Neural-network predictions for real and hypothetical materials (not calculations):

Formula, Symmetry, Functional, Remark, Result
Au₆Pd₄Cr₅, #6, "ML-r2SCAN, quasi-harmonic to first order", -, r2SCAN-calculated average linear thermal expansivity at room temperature 14.2 10⁻⁶/K
Pnma PdSi(011) on Cmc21 Cs2S3(110), -, ML-r2SCAN+rVV10, this method failed a lab check, work per unit area to separate the interface into two free surfaces 0.66 J m⁻²
cubic Y₂O₃(110)/δ-Ni₂Si(100) interface, -, ML-r2SCAN+rVV10, this method failed a lab check, work per unit area to separate the interface into two free surfaces 2.07 J m⁻²
Y₃Si₅ on Ga₂AsP(110), -, ML-DFT-r2SCAN, -, interfacial energy γ -0.06 J m⁻²